ML estimates for materials that may not exist.

- monolayer TiS3 on Pd(111): ML-r2SCAN+rVV10 unrelaxed work of adhesion 1.71 J/m2